Rough figures, taken from calculations and perturbed at random

With approximate HSE, we obtain for Si on In's site next to Te on As's site in CuAu-I ordered InGaAs2 in P-4m2 (an ordered alloy) a binding energy of the complex (neutral defects, positive means attraction) of -0.71 eV.
Calculations on a defect pair of a missing In atom and Mo on the In site in cubic In<sub>2</sub>O<sub>3</sub> with approximate HSE (remark: the host may rearrange around Mo_In–v_In(+3)) yield a binding energy of the complex (Mo<sub>In</sub><sup>+3</sup> + v<sub>In</sub><sup>0</sup> -> (Mo<sub>In</sub>-v<sub>In</sub>)<sup>+3</sup>, positive means attraction) of 1.24 eV.